Machine-learning estimates, not calculations

baddeleyite-type hafnium oxide, H-Se pair (H$_{\mathrm{i}}$–Se$_{\mathrm{O}}$) by ML-estimated HSE06 → binding energy E$_b$ (E$_F$ at midgap, energy cost of separating the pair) 0.35 eV